Values estimated by a neural network for known or invented materials (not simulated directly):

monoclinic Ca8InAu2 (C2/m, #12) | ML-r2SCAN | energy of formation including the spin-orbit interaction: -0.47 eV per atom
ZrSe2Cl (C2/m) | ML-r2SCAN+rVV10 shifted to the HSE06 gap | direct absorption onset at α = 1 μm⁻¹: 1.62 eV
triclinic V12H9Br3Re2Zn (P-1, #2) | ML-r2SCAN+rVV10 shifted to the HSE06 gap | real part of the complex refractive index at 589 nm: 3.82
Sr2Y2O5 (Ima2) | ML-r2SCAN | effective e33 along the optimum direction: 0.67 C m⁻²
Al3O3Cl (Pnma), at 300 K | ML-r2SCAN+rVV10 | off-diagonal contribution to lattice thermal conductivity in percent: 3.2
trigonal SrLiAg3S3 (P-31m, #162) | ML-r2SCAN shifted to the HSE06 gap | RI at 589 nm (along c): 2.69
tetragonal Mg5Be7As8 (P-42m, #111) | ML-r2SCAN+rVV10 | me* (∥ ab): 0.30 m_e
Ag2HfAs2 (I-42d) | ML-r2SCAN shifted to the HSE06 gap | real part of the complex refractive index at 589 nm: 4.84
orthorhombic Y5Au (Cmmm, #65) | ML-r2SCAN | absorption cross section per unit volume of a small sphere in water from 400 to 700 nm: 23.0 μm²/μm³
tetragonal RuCoRh2 (P4/mmm, #123) | ML-r2SCAN | intensity reflection coefficient at 550 nm: 77.1 %
monoclinic AgSc(SeO4)2 (001) (C2/m, #12) | ML-r2SCAN | average surface stress (fxx + fyy)/2 (positive in tension): -0.18 N/m
Ga3SbTe6 (P-31c) | ML-r2SCAN | volume: 34.6 Å³/atom